Estimated by a model fitted to DFT

At the estimated r²SCAN+rVV10 level, CaSb2O6 (11-20) (P-31m)/Se (10-10) (P3121) shows a work of separation of 0.37 J/m². According to estimated r²SCAN+rVV10, YSi (001) (Cmcm)/CrB4 (100) (Pnnm) has a work of separation of 3.94 J/m². At the estimated r²SCAN+rVV10 level, Re(0001) on TaC(110) (rock salt structure) (remark: this method has passed no lab check, and failed one on pairs that react) shows a work of separation of 5.58 J/m². According to estimated r²SCAN+rVV10, TaMoN (001) (P4/nmm)/PtSi (011) (Pnma) has a work of separation of 1.82 J/m². According to estimated r²SCAN+rVV10, Co (111) (Fm-3m)/CuInSe2 (101) (I-42d) (remark: this method failed a lab check: work of separation) has a work of separation of 1.81 J/m². At the estimated r²SCAN+rVV10 level, Hf2Si (211) (I4/mcm)/Pt2Si (101) (I4/mmm) shows a work of separation of 3.53 J/m². At the estimated r²SCAN+rVV10 level, the interface between Ru (0001) and zircon-structured ZrSiO4 (101) (remark: this method failed a lab check: a work of adhesion's change between two substrates) shows a work of separation of 1.38 J/m². At the estimated r²SCAN+rVV10 level, SrPd2 (100) (Fd-3m)/Ir2Si (100) (Pnma) shows a work of separation of 2.99 J/m². According to estimated r²SCAN+rVV10, VB (001) (Cmcm)/RuSb2 (010) (Pnnm) (remark: this method failed a lab check: work of separation) has a work of separation of 2.7 J/m². At the estimated r²SCAN+rVV10 level, TaSb2 (001) (C2/m)/CdTe (110) (F-43m) (remark: this method failed a lab check: work of separation) shows a work of separation of 1.12 J/m². At the estimated r²SCAN+rVV10 level, RbO (001) (Immm)/Ba3In2O6 (001) (I4/mmm) shows a work of separation of 0.27 J/m². At the estimated r²SCAN+rVV10 level, I4/mmm ZrH2(101) on R-3m NaHF2(11-20) (remark: this method failed a lab check: work of separation) shows a work of separation of 0.6 J/m². According to estimated r²SCAN+rVV10, Fm-3m Cu(111) on P6/mmm MgB2(10-11) has a work of separation of 2.93 J/m². At the estimated r²SCAN+rVV10 level, ZrIr3 (110) (Pm-3m)/TiSi2 (001) (Fddd) shows a work of separation of 5.39 J/m². At the estimated r²SCAN+rVV10 level, BN (100) (F-43m)/TeO3 (01-12) (R-3c) shows a work of separation of 4.38 J/m². According to estimated r²SCAN+rVV10, NiB (111) (Cmcm)/Li3Sb (111) (Fm-3m) (remark: this method failed a lab check: work of separation) has a work of separation of 1.24 J/m². According to estimated r²SCAN+rVV10, PtTe (0001) (R-3m)/Ag2SiS3 (10-1) (P21/c) (remark: this method failed a lab check: work of separation) has a work of separation of 0.35 J/m². At the estimated r²SCAN+rVV10 level, Ru (10-11) (P63/mmc)/NbPd3 (112) (I4/mmm) shows a work of separation of 5.08 J/m². At the estimated r²SCAN+rVV10 level, the interface between Pb (001) and rock salt-structured ZrC (001) (remark: this method has passed no lab check, and failed one on pairs that react) shows a work of separation of 1.02 J/m². According to estimated r²SCAN+rVV10, Fd-3m NdPt2(110) on R-3m NaInSe2(10-14) (remark: this method failed a lab check: work of separation) has a work of separation of 1.45 J/m². At the estimated r²SCAN+rVV10 level, SiO2 (10-10) (P3221)/AlSb (110) (F-43m) shows a work of separation of 1.79 J/m². According to estimated r²SCAN+rVV10, RhTe (10-10) (P63/mmc)/Na2S (110) (Fm-3m) (remark: this method failed a lab check: work of separation) has a work of separation of 0.36 J/m². According to estimated r²SCAN+rVV10, PdHg (101) (P4/mmm)/TiSi2 (111) (Fddd) has a work of separation of 2.08 J/m². According to estimated r²SCAN+rVV10, CoPt (101) (P4/mmm)/NbAs (103) (I41md) has a work of separation of 2.74 J/m². At the estimated r²SCAN+rVV10 level, Pt (100) (Fm-3m)/Cs (100) (Im-3m) shows a work of separation of 1.94 J/m². At the estimated r²SCAN+rVV10 level, InGaSb2 (112) (P-4m2) [zincblende (110)]/BN (110) (F-43m) shows a work of separation of 0.31 J/m². According to estimated r²SCAN+rVV10, RhSi (110) (P213)/Ru5Si3 (110) (Pbam) has a work of separation of 3.66 J/m². According to estimated r²SCAN+rVV10, ZnTiO3 (10-14) (R-3)/Sr2SnS4 (010) (Ama2) has a work of separation of 0.89 J/m². According to estimated r²SCAN+rVV10, AuZn (100) (Pm-3m)/Te2SO7 (010) (Pmn21) (remark: this method failed a lab check: work of separation) has a work of separation of 0.5 J/m². At the estimated r²SCAN+rVV10 level, Ir3Si4 (100) (Pnma)/InVO4 (011) (Cmcm) (remark: this method failed a lab check: work of separation) shows a work of separation of 2.26 J/m². At the estimated r²SCAN+rVV10 level, InS (101) (Pnnm)/4H SiC (0001)B shows a work of separation of 1.74 J/m². According to estimated r²SCAN+rVV10, Ir3Si (101) (I4/mcm)/PbBr2 (001) (Pnma) (remark: this method failed a lab check: work of separation) has a work of separation of 1 J/m².